| compound | symmetry | case | method | remark | result |
|---|---|---|---|---|---|
| Ag3Ru2SbS6O24 | C2 | - | ML-HSE06 | - | predicted E_g 2.93 eV |
| amorphous Y55N36Al9 oxynitride with 15% N | - | - | ML-r2SCAN | a learned potential made the glass | static relative permittivity ε_r 16.8 |
| Be2CaLiNaKAs3 | P4/nmm | - | ML-r2SCAN | - | m_h 0.51 m_e |
| AgInGe | Pnma | neutral Ge vacancy (V_Ge), Ge-rich regime | ML-r²SCAN+rVV10 | - | E_form 0.52 eV |
| HfAl2Se5 | Pnma | antisite Al on the Se sublattice (Al_Se) | ML-DD-RSH-CAM | further charges may be stable | (0/-1) acceptor level above the valence band 1.93 eV |
| Ga2GeO5 | Cmcm | - | ML-r2SCAN | - | high-frequency dielectric constant ε_∞ 3.73 |
| La2Ba3Sb4 | R3 | - | ML-r2SCAN | - | optical dielectric constant calculated with r2SCAN 11.8 |
| PdCeCs2Se4Br2Cl2 | I4/mmm | - | ML-r²SCAN+rVV10 | - | m_h 1.31 m_e |
| Sn3MgTe4 | P4/mmm | - | ML-r²SCAN+rVV10 | - | bulk modulus 47.7 GPa |
| In impurity in Al at T = 400 K | - | - | ML-r2SCAN | - | grain-boundary segregation free energy ΔG_seg -0.52 eV |
| Mg2BaO3(130) surface | Cmmm | from the bulk band edges | ML-HSE06 | - | ionization potential (IP) 4.56 eV |
| Ti3AlC2–H-terminated diamond(110) interface | - | - | ML-r2SCAN | - | interface energy per unit area 0.03 J/m² |